crystal	method	remark	Ec(second layer) - Ec(first layer) [eV]
InxAl1−xP (x = 0.625)/InxGa1−xP (x = 0.25) heterostructure grown on GaP(001)	ML-HSE06 + spin-orbit coupling	this method failed a lab check	0.30
AlxGa1−xAs (x = 0.75)/GaAs heterostructure grown on Si(001)	ML-HSE06 + spin-orbit coupling	this method failed a lab check	0.11
Si1−xGex (x = 0.71875)/Ge heterostructure grown on InP(001)	ML-HSE06 + spin-orbit coupling	this method failed a lab check	0.00
InxGa1−xAs (x = 0.875)/ZnTe heterostructure grown on GaSb(001)	ML-HSE06 + spin-orbit coupling	this method failed a lab check	1.55